Rough figures, taken from calculations and perturbed at random.

Property: pair binding energy (positive if bound) for neutral pair from neutral constituents; system: interstitial C next to interstitial C in diamond cubic Si (Fd-3m); approximate HSE06 value: 2.97 eV.
Approximate HSE06 | the (Bi_Si + Pt_Si) complex in diamond cubic silicon (Fd-3m) | pair binding energy (positive if bound) for neutral pair from neutral constituents | about 0.44 eV
Evaluating the pair binding energy (positive if bound) for neutral pair from neutral constituents for the (Nb_Zr + H_i) complex in monoclinic zirconia with approximate HSE06 gives about 1.12 eV.
For the (Ge_Al + Hf_Al) complex in 2H-aluminum nitride, approximate HSE06 gives the pair binding energy (positive if bound) for neutral pair from neutral constituents as 1.9 eV.
We consider the (Sb_Si + Sn_Ge) complex in zincblende Si0.5Ge0.5 (ordered alloy) (remark: Sn_Ge(0) can rearrange into a lower defect), for which the approximate HSE06 pair binding energy (positive if bound) for neutral pair from neutral constituents is -0.40 eV.
Here the pair binding energy (positive if bound) for neutral pair from neutral constituents for the (As_C + S_C) complex in carbon (Fd-3m) (remark: As_C–S_C(0) has rearranged away from the named sites; the host may rearrange around As_C–S_C(0)) is given by approximate HSE06 as 2.77 eV.
The predicted pair binding energy (positive if bound) for neutral pair from neutral constituents for the (Al_Hf + La_Hf) complex in ordered Hf0.5Zr0.5O2 (Pc, ordered alloy) (remark: the host may rearrange around Al_Hf–La_Hf(0)), using approximate HSE06, is about 1.6 eV.
